Estimates, from a fitted model

Columns: ML-estimated bulk modulus B [GPa]; ML-estimated θ_D [K]
Mg0.4Yb3.6As3 = 69 230
CuRh₂Se₀.₃₃Te₃.₆₇ = 80 183
Ba₂Br₃Cl₂H = 24 161
AsPrRh = 110 244
AlMnNiPt = 160 292
GaMo₃Tl₃ = 100 222
In₂O₇Tb₃ = 150 389
CaGe₁₀Sc₂ = 77 350
Ru0.16As0.84N2 = 54 380
RbSH [Fm-3m] = 14 170
Fe₂.₂₅Ni₀.₇₅Ge = 150 339
Au₀.₁Pd₀.₉Te₂ = 63 207
VFe2In2 = 110 302
Hf₃Os₆Si₂ = 280 319
Ba₂S₃Sn = 39 217
GeK₂Ni₂Se₅ = 23 183